Estimated by a model fitted to DFT

Nb₃Se₄(101̄0) [P6₃/m]/CsCuO(100) [Cmcm] stack by ML-predicted r2SCAN+rVV10 (remark: this method failed a lab check: work of separation) → work of separation 1.01 J/m²
CuTe(001) [Pmmn]/PdSi(101) [Pnma] stack by ML-predicted r2SCAN+rVV10 → work of separation 0.76 J/m²
Gd₃BiO₃(100) [C2/m]/Si₃Ge(110) [P4̄m2] [diamond structure (100)] stack by ML-predicted r2SCAN+rVV10 → work of separation 1.4 J/m²
Ni(001) in contact with Si-terminated RuSi(111) by ML-predicted r2SCAN+rVV10 (remark: this method has passed no lab check, and failed one on pairs that react) → work of separation 4.21 J/m²
MgAu(111) [Pm3̄m]/Ca₂V₂O₇(100) [P1̄] stack by ML-predicted r2SCAN+rVV10 (remark: this method failed a lab check: work of separation) → work of separation 1.25 J/m²
MoO₂(001) [P4₂/mnm]/Ca₄Sb₂O(001) [I4/mmm] stack by ML-predicted r2SCAN+rVV10 (remark: this method failed a lab check: work of separation) → work of separation 1.65 J/m²
WB(001) [I4₁/amd]/ScB₂(101̄1) [P6/mmm] stack by ML-predicted r2SCAN+rVV10 → work of separation 4.25 J/m²
YGe(010) [Cmcm]/Ca(100) [Fm3̄m] stack by ML-predicted r2SCAN+rVV10 → work of separation 1.5 J/m²
MoO₂(010) [P2₁/c]/Y₂C(0001) [R3̄m] stack by ML-predicted r2SCAN+rVV10 → work of separation 3.26 J/m²
Ir(111) on Ti2N(101) (anti-rutile structure) by ML-predicted r2SCAN+rVV10 (remark: this method has passed no lab check, and failed one on pairs that react) → work of separation 4.32 J/m²
LaH₂(111) [Fm3̄m]/InGaO₃(101̄0) [P6₃/mmc] stack by ML-predicted r2SCAN+rVV10 (remark: this method failed a lab check: work of separation) → work of separation 1.79 J/m²
Cr₃C₂(001) [Pnma]/MgAl₂O₄(110) [Fd3̄m] stack by ML-predicted r2SCAN+rVV10 (remark: this method failed a lab check: work of separation) → work of separation 1.68 J/m²
Ni₃Si(100) [Pm3̄m]/NbGa₃(001) [I4/mmm] stack by ML-predicted r2SCAN+rVV10 → work of separation 4.36 J/m²
ZrMo₂(100) [Fd3̄m]/CaTiO₃(010) [Pnma] stack by ML-predicted r2SCAN+rVV10 (remark: this method failed a lab check: work of separation) → work of separation 2.98 J/m²
P4/nmm LaOF(100) on Fm-3m PbF2(110) by ML-predicted r2SCAN+rVV10 → work of separation 1.47 J/m²
C2/c NdNbO4(22-1) on P-3m1 Pr2O3(0001) by ML-predicted r2SCAN+rVV10 → work of separation 1.82 J/m²
PtIn₂(111) [Fm3̄m]/MgGeP₂(110) [I4̄2d] stack by ML-predicted r2SCAN+rVV10 (remark: this method failed a lab check: work of separation) → work of separation 1.13 J/m²
NiGe(001) [Pnma]/SrTiO₃(100) [Pm3̄m] stack by ML-predicted r2SCAN+rVV10 (remark: this method failed a lab check: work of separation) → work of separation 1.04 J/m²
Er₂O₂Se(011̄1) [P3̄m1]/Rb₂HgO₂(001) [I4/mmm] stack by ML-predicted r2SCAN+rVV10 → work of separation 0.26 J/m²
ZnO(101̄0) [P6₃mc]/RbHoSe₂(101̄1) [R3̄m] stack by ML-predicted r2SCAN+rVV10 → work of separation 0.68 J/m²
Fm-3m ThGe(100) on F-43m GaN(100) by ML-predicted r2SCAN+rVV10 (remark: this method failed a lab check: work of separation) → work of separation 3.69 J/m²
Nb₅Si₃(101) [I4/mcm]/RbO(011) [Immm] stack by ML-predicted r2SCAN+rVV10 (remark: this method failed a lab check: work of separation) → work of separation 0.77 J/m²
Mo(110) [Im3̄m]/BaTiO₃(112̄0) [R3m] stack by ML-predicted r2SCAN+rVV10 (remark: this method failed a lab check: work of separation) → work of separation 1.77 J/m²
Mo₂N(001) [I4₁/amd]/SrS₂(001) [I4/mcm] stack by ML-predicted r2SCAN+rVV10 (remark: this method failed a lab check: work of separation) → work of separation 3.04 J/m²
GaAs(100) [F4̄3m]/LiAlSi(100) [F4̄3m] stack by ML-predicted r2SCAN+rVV10 → work of separation 2.84 J/m²
Nb₂AlC(101̄0) [P6₃/mmc]/Bi(011̄2) [R3̄m] stack by ML-predicted r2SCAN+rVV10 → work of separation 1.6 J/m²
LaCu₂(0001) [P6/mmm]/LiPb(011̄2) [R3̄m] stack by ML-predicted r2SCAN+rVV10 → work of separation 1.59 J/m²
InTe(111) [Fm3̄m]/BaI₂(001) [Pnma] stack by ML-predicted r2SCAN+rVV10 (remark: this method failed a lab check: work of separation) → work of separation 0.32 J/m²
GaN(110) [F4̄3m]/LaAlO₃(101̄4) [R3̄c] stack by ML-predicted r2SCAN+rVV10 → work of separation 2.4 J/m²
Ce(111) in contact with PtCoO₂(011̄2) by ML-predicted r2SCAN+rVV10 (remark: this method has passed no lab check, and failed one on pairs that react) → work of separation 3.58 J/m²
Pm-3m LaPd3(110) on Fd-3m PrMg2(110) by ML-predicted r2SCAN+rVV10 → work of separation 3.1 J/m²
Ta₂Si(101) [I4/mcm]/Co₂B(101) [I4/mcm] stack by ML-predicted r2SCAN+rVV10 → work of separation 4.79 J/m²